Values estimated by a neural network for possibly hypothetical materials (not simulated directly):

Crystal  Symmetry  Case  Theory  Remark  Result
In3W/amorphous silica gate stack  -  -  ML-DFT (r2SCAN)  a learned potential made the glass  unrelaxed work of adhesion 0.1 J/m2
KNa2LaBr6  R3  -  ML-r2SCAN+rVV10  -  bulk modulus B 17 GPa
a-GeAsTeSe (atomic ratio Ge:As:Te:Se = 7:24:16:53)  -  -  ML-r2SCAN+D3  a learned potential made the glass  formation energy E_f 0.0 eV atom⁻¹
rhombohedral Co3Mg2O8  R-3m  neutral vacant O site (VO), O-rich  ML-DFT (r2SCAN)  -  defect formation enthalpy ΔHf 2.2 eV
triclinic Mo8AlCa7O32  P1  -  ML-hybrid DFT (HSE06)  -  optical dielectric constant 3.7
a-Hf–Zr–Ge–O (25.7 at.% Hf, 4.3 at.% Zr, 3.3 at.% Ge and 66.7 at.% O)  -  -  ML-r2SCAN+rVV10  a learned potential made the glass  mass density (ρ) 8.5 g/cm3
a-In–Ga–Ge–Al–O (31.6 at.% In, 4 at.% Ga, 2.4 at.% Ge, 1.6 at.% Al and 60.5 at.% O)  -  -  ML-DFT (r2SCAN)  a learned potential made the glass  εs 15
tetragonal ZnRe3Y4  P4/mmm  -  ML-DFT (r2SCAN)  -  shear modulus μ 43 GPa
tetragonal Bi3CoZn2F15  P4/mmm  -  ML-DFT (r2SCAN)  -  static dielectric constant 17
orthorhombic Nb2GaS4  Imm2  (110) face  ML-DFT (r2SCAN)  -  specific surface energy 0.5 J/m2
Ni2AlN2  I4/mmm  -  ML-DFT (PBEsol)  -  shear modulus μ 70 GPa
amorphous Si46N41Mg13 oxynitride with 32% N  -  -  ML-r2SCAN+rVV10  a learned potential made the glass  elastic modulus 127 GPa